ML-DFT (r2SCAN) gives a-Zr41Ca34W7P18 (remark: a learned potential made the glass) a density of 4.3 g/cm³. ML-r2SCAN with HSE06 band edges gives a native O interstitial (O(i)) in NaScO2 (C2/c, No. 15) (under the most favorable growth conditions for the defect) (remark: further charges may be stable) a formation energy with Fermi level in mid gap of 2.6 eV. ML-DFT (r2SCAN) predicts that melt-quenched amorphous 26.6Al2O3·22.6Sc2O3·38.7SiO2·12.1Ta2O5 (remark: a learned potential made the glass) has a formation energy of -3.2 eV/atom. ML-r2SCAN+U gives Li2MnTi3O8 (P31c, No. 159) an estimated band gap of 1.8 eV.